Machine-learning estimates, not calculations

Compound & Symmetry & System & Theory & Remark & Result \\
\hline
monoclinic ordered Hf$_{0.5}$Zr$_{0.5}$O$_{2}$ & Pc & barium incorporated on the hafnium sublattice adjacent to gallium incorporated on the zirconium sublattice, long-range-ordered alloy & ML-predicted HSE & shallow levels aren't counted & (0/-) defect level above the top of the valence band 0.95 eV \\
bixbyite In2O3 & Ia-3 & F on O's site next to Fe on In's site & surrogate HSE & - & pair binding energy for Fermi level at the host's own trapped hole's level (energy cost of separating the pair) -0.34 eV \\
TiSi2 & Fddd & Zr migration by the vacancy mechanism, C54, on Si's site, paired with a vacancy of Si & ML-predicted r²SCAN & - & migration barrier 1.6 eV \\
alpha-alumina & - & titanium incorporated on the aluminum sublattice adjacent to interstitial nickel & ML-HSE & - & pair binding energy for Ti$_\text{Al}^{+}$ + Ni$_\text{i}^{2+}$ ⇌ (Ti$_\text{Al}$–Ni$_\text{i}$)$^{3+}$ (energy cost of separating the pair) -0.94 eV \\
wurtzite gallium nitride & - & zirconium diffusing interstitially, net charge +4 & ML-predicted r²SCAN & - & migration barrier 1.7 eV \\
monoclinic gallium oxide & - & nitrogen incorporated on the oxygen sublattice adjacent to tellurium incorporated on the oxygen sublattice & ML-HSE & shallow levels aren't counted & (3+/2+) defect level below the bottom of the conduction band 2.71 eV \\
rock-salt magnesium oxide & - & germanium incorporated on the magnesium sublattice adjacent to niobium incorporated on the magnesium sublattice & ML-HSE & - & pair binding energy for neutral defects (energy cost of separating the pair) 0.7 eV \\
ferroelectric orthorhombic hafnium oxide & - & strontium incorporated on the hafnium sublattice adjacent to interstitial fluorine & surrogate HSE & - & pair binding energy for neutral defects (energy cost of separating the pair) 1.5 eV \\